Rough figures, taken from calculations and perturbed at random.

If you need the metastable transition level above valence band (-1/-2) for a complex of a Ti atom occupying a Hf lattice site and a native O interstitial (Ti_Hf–Oᵢ) in monoclinic hafnium dioxide, approximate r2SCAN gives about 1.20 eV.
The approximate HSE06 result for the metastable transition level below conduction band (+1/0) of Si on B's site next to interstitial H in BN (F-43m) is 3.98 eV.
The predicted hole barrier from the lower sheet into the upper for PtSTe on WSe2 (remark: this method failed a lab check: barrier for holes), using approximate r²SCAN+rVV10 with HSE06 band edges, is about -0.1 eV.
For the Mg–vacancy pair (Mg_C–V_C) in cubic diamond (carbon) (remark: Mg_C–v_C(-3) may not be converged), we find the approximate r2SCAN transition level above valence band (-2/-3) to be 4.38 eV.
The segregation energy (from the interior of In0.5Al0.5As) obtained with approximate HSE06 for the In₀.₅Al₀.₅As/In₀.₅Ga₀.₅As(001) heterojunction with an interfacial C_As defect (2D concentration of 1.44×10¹⁴ atoms per cm²) is 0.05 eV.
Result for N on O's site next to Zn on Al's site in alpha-Al2O3 (R-3c), approximate HSE06 level, binding energy (positive if they attract) (between neutral defects): 0.90 eV.
The table lists the approximate HSE06 binding energy (positive if they attract) (Fermi level at the valence band's top) for a complex of a C atom occupying an Al lattice site and a Hf atom occupying an Al lattice site (C_Al–Hf_Al) in α-aluminium oxide (R3̄c, #167) as -0.19 eV.
Method: approximate HSE06; property: binding energy (positive if they attract) (between neutral defects); structure: a complex of a Zr atom occupying a Hf lattice site and a Hf vacancy (Zr_Hf–V_Hf) in monoclinic hafnium dioxide (remark: the host may rearrange around Zr_Hf–v_Hf(0); the host may rearrange around v_Hf(0)); value: 0.20 eV.
The shift of the electron barrier obtained with approximate HSE06 with spin–orbit coupling for substitutional Sn on Si site 4 (2 Ti and 4 Si neighbors) in layer 2 of the a-Ti₀.₅₀Si₀.₅₀/Si interface (sample 9) is 0.10 eV.
The table lists the approximate r²SCAN+rVV10 with HSE06 band edges valence offset (film less substrate) for cubic GaAs(110) on an orthorhombic ZrGeTe₄(010) substrate as -0.13 eV.
Note on 1L-SnS/1L-WTeS (remark: this method failed a lab check: barrier for holes): hole barrier from the lower sheet into the upper with approximate r²SCAN+rVV10 with HSE06 band edges is about -0.6 eV.
Here the segregation energy from the bulk for Se for Si in the film (site 14, with 5 Ti and 2 Si as neighbours) at a contact of amorphous Ti0.50Si0.50 on Si, wide sample 6 is given by approximate r²SCAN (VASP, relaxed) as -1.7 eV.
Entry for vacancy-mediated O diffusion on the C sublattice in 4H-silicon carbide (+2 charge state): approximate r2SCAN migration barrier (within the (0 0 1) plane) = about 4.10 eV.
For the transition level above valence band (+1/0) for a complex of a La atom occupying a Hf lattice site and a Ti atom occupying a Hf lattice site (La_Hf–Ti_Hf) in zircon-type hafnium orthosilicate, the approximate r2SCAN value is -0.02 eV.
In the approximate r²SCAN (VASP, relaxed, k points: 4) description of Si₀.₅Ge₀.₅ contacted by an amorphous Ti₀.₅₀(Si,Ge)0.50 film containing phosphorus on germanium site 6 (adjacent to 7 Ti, 1 Ge and 1 Si, sample 4), the segregation energy from the bulk is -1.43 eV.
As for a complex of a Mg atom occupying a Si lattice site and a Zr atom occupying a Si lattice site (Mg_Si–Zr_Si) in α-quartz silicon dioxide, the metastable transition level above valence band (-1/-2) with approximate r2SCAN comes out at 2.95 eV.
If approximate HSE06 is used for Ca diffusing interstitially in bixbyite scandium(III) oxide (+2 charge state), the resulting migration barrier (in all three dimensions) is 2.2 eV.
